compound, functional, remark, static relative permittivity ε_r
"a-HfO2–Al2O3–TiO2 (91.1 mol% HfO2, 4.7 mol% Al2O3, 4.2 mol% TiO2)", ML-r²SCAN, a learned potential made the glass, 18.7